Calculated results with some random noise added

With approximate HSE06, we obtain for a C–Nb defect pair (CO–NbHf) in monoclinic hafnium oxide a transition level below conduction band (+4/+3) of 3.91 eV.

Calculations on a vacancy–O defect pair (V_{Si}–O_{i}) in β-silicon nitride with approximate HSE06 (remark: v_Si–O_i(0) can rearrange into a lower defect; v_Si–O_i(-1) can rearrange into a lower defect; v_Si–O_i can rearrange into a lower defect) yield a transition level below conduction band (0/-1) of 4.69 eV.